Estimates for ideal, clean interfaces

Crystal; Theory; Remark; Result
NiAl(110)/Sr-ended orthorhombic perovskite-structured SrHfO₃(010); surrogate r2SCAN+rVV10; this method failed a lab check: a work of adhesion's change between two substrates; interface separation energy 1.1 J/m²
PtCoO₂(0001) [R3̄m] on a RbLuO₂(0001) [R3̄m] substrate; surrogate r2SCAN+rVV10; this method failed a lab check: work of separation; work of separation per unit area 1.5 J/m²